Output of a DFT surrogate for real and hypothetical materials (not simulated directly):

At the ML-DFT-r2SCAN level, Ta2Hf7N9 (Fm-3m, #225) shows an estimated band-gap energy of 0.00 eV.
According to ML-r²SCAN+rVV10, a-In0.18Ge0.1Te0.72 (remark: a learned potential made the glass) has a Young modulus of 22.8 GPa.
At the ML-HSE06 + SOC level, the MgSe–AlAs0.1875Sb0.8125 heterointerface, coherently strained to (110)-oriented InP (remark: this method failed a lab check) shows a CBO (AlAs0.1875Sb0.8125 relative to MgSe) of 0.02 eV.
At the ML-r²SCANh level, GaInCu2Se4 (I-42m, #121) shows an estimated band-gap energy of 0.71 eV.
According to ML-DFT-r2SCAN, Ti3Al2Ca3O12 (Ia-3d, #230) (remark: without LO-TO splitting) has a top zone-centre optical mode of 867 cm⁻¹.
According to ML-HSE06 + SOC, the Zn0.625Mg0.375S0.875Te0.125–AlP heterointerface, coherently strained to (001)-oriented GaAs (remark: this method failed a lab check) has a CBO (AlP relative to Zn0.625Mg0.375S0.875Te0.125) of -0.43 eV.
According to ML-DFT-r2SCAN, the (10-10) facet of Be (P6_3/mmc, #194) has a surface energy γ of 1.89 J/m².
According to ML-DFT-r2SCAN, the (211) facet of Au3Pd4Mn (I4/mmm, #139) has a surface energy γ of 1.51 J/m².
According to ML-r²SCAN with HSE06 band edges, Ta5As4 on O-terminated diamond (100) (remark: this method failed a lab check) has an n-type SBH of 2.87 eV.
At the ML-DFT-r2SCAN level, Li3SbO4 (P2/c, #13) (temp. 300 K) shows a lattice thermal conductivity without isotope scattering of 4.6 W m⁻¹ K⁻¹.
According to ML-r²SCAN with HSE06 band edges, Fe_i in Fe2ZnF8 (P2_1/c, #14) (remark: further charges may be stable) has a (0/-1) CTL above the VBM of 5.04 eV.
According to ML-DFT-r2SCAN, amorphous Si67Co33 oxide (remark: a learned potential made the glass) has a static dielectric constant of 5.32.